Surrogate-model predictions for known or invented materials.

SrSiO4H2 (space group P212121), oxygen–hydrogen anti-site defect pair, charge: 0 by ML-r2SCAN => swap energy ΔE_swap for two nearby atoms 3.49 eV
Al0.62Mg0.22Si0.16Ox glass by an ML model of a learned potential => dens. 2.78 g/cc
K2B2Se5 (space group Pnma) by ML-HSE06 => predicted band gap Eg 2.87 eV
Mo3AlN5 (space group P21), (100) facet by ML-PBEsol => vacuum work function 4.15 eV
Fe–Ta–Ga–B glass (42 at.% Fe, 20 at.% Ta, 7 at.% Ga and 31 at.% B) by ML-r2SCAN (remark: a learned potential made the glass; the modulus is about 15% above a fully relaxed glass's) => modulus of elasticity 196 GPa
NiSr3O4 (space group Pmn21) by ML-r2SCAN+U and HSE06 => static k value 12.9
Lu2SiO5 (space group C2/c), Zr(Lu) by ML-r2SCAN with HSE06 band edges (remark: further charges may be stable) => ε(1+/0) − Ev 5.36 eV
Fe2Zr6N (space group P21/c), (10-1) facet by an ML model of the study of adsorption in HSE06 (starting from r2SCAN's structures) => E_ads of OH (HSE06) -2.44 eV
Cd in Pt at 850 K by ML-r2SCAN => ΔG_seg at grain boundaries -0.18 eV
Ge–As–Te–Se glass (19 at.% Ge, 19 at.% As, 24 at.% Te and 38 at.% Se) by ML-r2SCAN+rVV10 (remark: a learned potential made the glass) => formation energy per atom (E_form) -0.05 eV atom⁻¹
Mg2Ge(111) [Fm-3m] covered by Ti(10-11) [P63/mmc] by ML-r2SCAN+rVV10 with HSE06 band edges (remark: this method failed a lab check) => electron Schottky barrier -0.05 eV
Ga3Pt2Y3 (space group Cmcm), (001) facet by ML-r2SCAN => specific surface energy 1.29 J m-2